Surrogate-model predictions

| crystal | theory | remark | ideal work of separation (W_sep) [J m⁻²] |
|---|---|---|---|
| Fm-3m Cu(100) on a Fd-3m LuIr2(100) substrate | ML-predicted r2SCAN+rVV10 | - | 3.63 |
| P6_3/mmc PdTe(10-10) on a Pm-3m CsPbCl3(110) substrate | ML-predicted r2SCAN+rVV10 | this method failed a lab check: work of separation | 0.28 |
| Pm-3m HfRu(110) on a P6_3/mmc Cd(10-11) substrate | ML-predicted r2SCAN+rVV10 | - | 2.5 |
| Fm-3m Co2FeSi(111) on Cmcm Pd3Te2(110) | ML-predicted r2SCAN+rVV10 | - | 3.28 |
| P6/mmm LaCu2(10-10) on an I4/mmm Bi2O2Te(103) substrate | ML-predicted r2SCAN+rVV10 | this method failed a lab check: work of separation | 1.91 |
| Pca21 ZrO2(210) on P3121 GeO2(10-10) | ML-predicted r2SCAN+rVV10 | - | 3.02 |
| P4/nmm CaHBr(001) on a Pnma Sb2S3(100) substrate | ML-predicted r2SCAN+rVV10 | - | 0.19 |
| Fm-3m TaC(100) on a Fm-3m ScSb(100) substrate | ML-predicted r2SCAN+rVV10 | - | 0.97 |
| P-6m2 LiPd(10-11) on P63mc GaN(10-10) | ML-predicted r2SCAN+rVV10 | this method failed a lab check: work of separation | 1.98 |
| I4/mcm W5Si3(100) on Pm-3m Ca3PN(110) | ML-predicted r2SCAN+rVV10 | this method failed a lab check: work of separation | 2.44 |
| Fm-3m CsF(100) on a C2/m Gd3BiO3(100) substrate | ML-predicted r2SCAN+rVV10 | - | 0.76 |
| Fm-3m Ac(100) on a Pm-3m KMgF3(100) substrate | ML-predicted r2SCAN+rVV10 | this method failed a lab check: work of separation | 0.68 |
| Pm-3m NbRh3(100) on a Pnnm FeAs2(101) substrate | ML-predicted r2SCAN+rVV10 | this method failed a lab check: work of separation | 3.68 |
| Fd-3m Bi2Ru2O7(111) on a Fd-3m C(111) substrate | ML-predicted r2SCAN+rVV10 | this method failed a lab check: work of separation | 4.73 |
| Pm-3n W(110) on Fm-3m Rb2Te(110) | ML-predicted r2SCAN+rVV10 | this method failed a lab check: work of separation | 1.08 |
| Fm-3m YH2(111) on a C2/m ZnV2O6(201) substrate | ML-predicted r2SCAN+rVV10 | this method failed a lab check: work of separation | 2.8 |